ML-r²SCAN predicts that MgRuO<sub>3</sub> [Amm2] has a largest site-resolved magnetic moment of 1.0 μB.